Estimated by a model fitted to DFT

| crystal | space group | system | functional | result |
|---|---|---|---|---|
| 3C-GaP | - | Be on Ga's site next to interstitial Cl | ML-estimated HSE06 | pair binding energy (Be_Ga(-1) + Cl_i(+1) → Be_Ga–Cl_i(0)) 1.04 eV |
| hexagonal GaN | - | Mn substituting for Ga adjacent to interstitial O | ML-HSE06 | complex binding energy, Mn_Ga(+1) + O_i(0) → Mn_Ga–O_i(+1) 0.87 eV |
| rhombohedral LaAlO3 | - | B_La-V_O pair | ML-HSE06 | binding energy (positive if they attract) (B_La(0) + v_O(+2) → B_La–v_O(+2)) 0.9 eV |
| rutile GeO2 | - | C substituting for O adjacent to Ni at an interstitial site | ML-predicted HSE06 | pair binding energy (C_O(+4) + Ni_i(+2) → C_O–Ni_i(+6)) -1.57 eV |
| alpha-Al2O3 | - | Sr on Al's site next to a vacancy of O | ML-estimated HSE06 | energy released by the reaction Sr_Al(-1) + v_O(-1) → Sr_Al–v_O(-2) 1.12 eV |
| 2H-MoS2 | P63/mmc | F substituting for S paired with Ga on the S site | ML-predicted HSE06 | fixed-charge binding energy (q = 0) 0.72 eV |
| rutile TiO2 | - | Hf on the Ti sublattice with the Li_Ti substitutional defect as its nearest neighbour | ML-estimated HSE06 | charge-conserving binding energy for Hf_Ti(0) + Li_Ti(-1) → Hf_Ti–Li_Ti(-1) 0.02 eV |
| quartz (SiO2) | P3221 | Ag_Si-As_Si pair | ML-predicted HSE06 | neutral-state association energy 4.28 eV |
| zinc-blende SiGe | F-43m | complex of a Li interstitial and an O atom at an interstitial site, an ordered alloy | ML-HSE06 | binding energy of the +1 complex 0.35 eV |
| zinc-blende ZnS | - | Cl on S's site next to Mg on Zn's site | surrogate HSE06 | binding energy for Cl_S(+1) + Mg_Zn(0) → Cl_S–Mg_Zn(+1) 0.2 eV |
| 4H-SiC | - | nearest-neighbor pair of a W_C substitution and Al at a Si site | estimated HSE06 | binding energy (positive if they attract) (Fermi level at the valence band's top) 1.32 eV |
| ferroelectric orthorhombic HfO2 | - | complex of one H atom in an interstitial position and Ti at a site normally held by Hf at nearest-neighbour separation | estimated HSE06 | complex binding energy for total charge +2 0.15 eV |
| zinc-blende GaAs | F-43m | first-neighbour pair formed by Be at a site normally held by Ga and B substituting for Ga | estimated HSE06 | energy released by the reaction B_Ga(0) + Be_Ga(-1) → B_Ga–Be_Ga(-1) -0.07 eV |
| β-Si3N4 | - | O_N substitutional defect next to Ta at a site normally held by Si | ML-predicted HSE06 | pair binding energy at total charge -4 1.35 eV |
| zincite (ZnO) | - | Ag replacing a Zn atom paired with Hf substituting for Zn | ML-HSE06 | charge-neutral pair binding energy 2.45 eV |
| beta-Ga2O3 | - | nearest-neighbour configuration of the Re-on-Ga substitution and one N atom in place of a host O atom | estimated HSE06 | binding energy in the neutral charge state 1.89 eV |